Formula; Symmetry; Case; Functional; Remark; Result
amorphous As-Se-In (41 at.% Se and 15 at.% In, balance As); -; -; ML-r²SCAN+rVV10; a learned potential made the glass; density 5.0 g/cm³
amorphous W-Mg-O (cation ratio W:Mg = 89:11); -; -; ML-r2SCAN; a learned potential made the glass; static dielectric constant 11
a-AlO0.33N0.78/SiGe3 interface; -; -; ML-r²SCAN with hybrid band edges; "a learned potential made the glass; this method failed a lab check"; electron barrier 1.5 eV
amorphous Sc0.8Zr0.2O1.6 on AlGaAs2; -; -; ML-r²SCAN with hybrid band edges; "a learned potential made the glass; this method failed a lab check"; electron barrier 1.2 eV
a-Zr0.8Ho0.2O1.63N0.18/GaN interface; -; -; ML-r²SCAN with hybrid band edges; "a learned potential made the glass; this method failed a lab check; 4f levels left out"; electron barrier 1.1 eV
BiAu2Pd5Ca2; P4/mbm, tetragonal; -; ML-r2SCAN; -; predicted band gap 0.0 eV
Ca3MgTe4; P4/mmm; (101) surface; ML-r2SCAN; -; ionization energy 4.8 eV
Ag2Ra4O7; P2_1/c, monoclinic; -; ML-r²SCAN+U; -; predicted band gap 1.3 eV
amorphous Sb36Lu33La31 oxide; -; -; ML-r2SCAN; a learned potential made the glass; formation energy -2.8 eV/atom
junction between In0.5Al0.5As and In0.25Al0.75As, coherently strained to (001)-oriented AlSb; -; -; ML-HSE06 + spin-orbit coupling; this method failed a lab check; electron barrier from the first layer into the second 0.3 eV
Ga2RuV5; P-4m2, tetragonal; -; ML-r2SCAN; -; shear modulus 91 GPa
SrZrO3/La0.5Bi0.5ScO3 on SrSnO3(001); -; -; an ML model of a dielectric-dependent hybrid + spin-orbit coupling; this method failed a lab check; hole barrier from the first layer into the second -1.2 eV